# Properties predicted by machine learning

cubic Mg2NiPd (Fm-3m), neutral vacant Mg site (Va_{Mg}), Mg-rich regime
functional: ML-r²SCAN
formation energy: 1.66 eV

cubic MgGe2 (Fm-3m)
functional: ML-r2SCAN, from the Fermi surface
mean plasma energy ħω_p: 6.55 eV

monoclinic Mg3FeInN4 (Cc)
functional: ML-HSE06
predicted band gap Eg: 2.28 eV

Sr2Lu2Mn6NiO17 (P21)
functional: ML-r2SCAN+U and HSE06
clamped-ion dielectric permittivity ε(∞): 5.73